Task: estimate the ML-HSE06 hybrid DFT result for Sr3Ga3TaGe2O14 [P321, trigonal].
Answer: static dielectric constant 14.4

Task: estimate the ML-r2SCAN meta-GGA result for Ca3Rh(CN)3 [P6_3/m, hexagonal].
Answer: static dielectric constant 12.7

Task: estimate the ML-r2SCAN+rVV10 result for Ra3MoO6 [Fm-3m, cubic].
Answer: static dielectric constant 36.4

Q: What does ML-r2SCAN and r2SCAN+rVV10 give for CrO3 [Ama2, orthorhombic]?
A: The static dielectric constant is 6.36.

Task: estimate the ML-r2SCAN and HSE06 result for Y3BeScS7 [P63].
Answer: static dielectric constant 15.9

Q: What does ML-r2SCAN meta-GGA give for Ba2SrCa2Si2N6 [C2/c]?
A: The static dielectric constant is 18.7.

Q: What does ML-r2SCAN meta-GGA give for CsCuHfS3 [Cmcm, orthorhombic]?
A: The static dielectric constant is 29.4.

Q: What does ML-r2SCAN meta-GGA give for GaAl4Sb5 [I-4]?
A: The static dielectric constant is 12.2.

Q: What does ML-r2SCAN and HSE06 give for Ca2MgP6N8O6 [P-1, triclinic]?
A: The static dielectric constant is 10.4.

Q: What does ML-r2SCAN meta-GGA give for Sr2Ca3Mg2TeO14 [R-3, rhombohedral]?
A: The static dielectric constant is 16.4.

Task: estimate the ML-r2SCAN+U, with HSE06's ε∞ result for BaTaReO7 [R-3].
Answer: static dielectric constant 14.0

Q: What does ML-r2SCAN meta-GGA give for Ga2Ge2O7 [P2_1/c, monoclinic]?
A: The static dielectric constant is 9.4.